# A fitted model's guesses for possibly hypothetical materials (not first-principles results)

Compound	Symmetry	Theory	Maximum integrated spin magnetization within an atomic sphere [μB]
barium iron nickel oxide BaFeNiO₆	P6₃/mmc, #194	ML-r2SCAN+U	2.61